Pt6GaSn2 (space group No. 79) / ML-r2SCAN / energy width ΔE of the hyperbolic window 0.000 eV
TaV2Co5 (space group No. 139) / ML-r2SCAN / energy width ΔE of the hyperbolic window 0.000 eV
YZn6Sn6 (space group No. 71) / ML-r2SCAN / energy width ΔE of the hyperbolic window 0.000 eV
MgIn3Sn (space group No. 63) / ML-r2SCAN / energy width ΔE of the hyperbolic window 0.000 eV
La3ZrAs4 (space group No. 65) / ML-r2SCAN+rVV10 / energy width ΔE of the hyperbolic window 0.000 eV
SrLuPd4Sn2 (space group P-6m2) / ML-r2SCAN / energy width ΔE of the hyperbolic window 0.003 eV
Ca2Ni3InBi4 (space group No. 115) / ML-r2SCAN / energy width ΔE of the hyperbolic window 0.000 eV
La2U2Se9 (space group Pmma) / ML-r2SCAN+rVV10 / energy width ΔE of the hyperbolic window 0.580 eV
Sc3Fe2RhO6 (space group No. 6) / ML-r2SCAN / energy width ΔE of the hyperbolic window 0.361 eV
Sc3Au4Al (space group No. 123) / ML-r2SCAN / energy width ΔE of the hyperbolic window 0.000 eV
La3Cu9Ga2 (space group No. 71) / ML-r2SCAN / energy width ΔE of the hyperbolic window 0.000 eV
Ba2In6BiGe (space group No. 166) / ML-r2SCAN / energy width ΔE of the hyperbolic window 0.000 eV
Sc6Ge3As2N (space group No. 63) / ML-r2SCAN / energy width ΔE of the hyperbolic window 0.000 eV
Fe5PdAl2 (space group No. 139) / ML-r2SCAN / energy width ΔE of the hyperbolic window 0.000 eV
Sr5La7AgP2Au18 (space group No. 160) / ML-r2SCAN / energy width ΔE of the hyperbolic window 0.000 eV
GdAuZn (space group P4/nmm) / ML-r2SCAN / energy width ΔE of the hyperbolic window 0.000 eV
Ag2CoPd (space group No. 123) / ML-r2SCAN / energy width ΔE of the hyperbolic window 0.000 eV
MgNi2Zn2 (space group No. 127) / ML-r2SCAN / energy width ΔE of the hyperbolic window 0.000 eV
Sc4NbZn5 (space group No. 123) / ML-r2SCAN / energy width ΔE of the hyperbolic window 0.000 eV
CsK7Bi3Pt2Br4 (space group R-3m) / ML-r2SCAN / energy width ΔE of the hyperbolic window 0.541 eV
Y2Cu3Pt (space group No. 69) / ML-r2SCAN / energy width ΔE of the hyperbolic window 0.000 eV
GeRh3Ga2 (space group P4/mmm) / ML-r2SCAN / energy width ΔE of the hyperbolic window 0.000 eV
TmPdSn (space group No. 62) / ML-r2SCAN / energy width ΔE of the hyperbolic window 0.000 eV
La6ZnIn2 (space group P-62m) / ML-r2SCAN / energy width ΔE of the hyperbolic window 0.000 eV
Lu16Al4SiP (space group No. 10) / ML-r2SCAN / energy width ΔE of the hyperbolic window 0.000 eV
SrPdSb (space group No. 194) / ML-r2SCAN+rVV10 / energy width ΔE of the hyperbolic window 0.543 eV
Ta6Re4Au (space group No. 139) / ML-r2SCAN / energy width ΔE of the hyperbolic window 0.000 eV
N5BiP4 (space group No. 166) / ML-r2SCAN / energy width ΔE of the hyperbolic window 0.195 eV
MoAlSi (space group No. 5) / ML-r2SCAN / energy width ΔE of the hyperbolic window 0.000 eV
LaYSc6 (space group No. 187) / ML-r2SCAN / energy width ΔE of the hyperbolic window 0.000 eV
Sc4GaO2Se (space group No. 19) / ML-r2SCAN / energy width ΔE of the hyperbolic window 0.000 eV
Ba2Zr2Zn15 (space group No. 166) / ML-r2SCAN / energy width ΔE of the hyperbolic window 0.000 eV